Output of a DFT surrogate.

- non-crystalline Ge$_{48}$Se$_{29}$Te$_{23}$: ML-r²SCAN with HSE06's shift (remark: a learned potential made the glass; this method failed a lab check) predicted Tauc gap 0.58 eV
- trigonal Sr$_{2}$CaO$_{3}$ in P-3m1: ML-r2SCAN (remark: without LO-TO splitting) highest-frequency Γ mode without LO–TO splitting 474 cm-1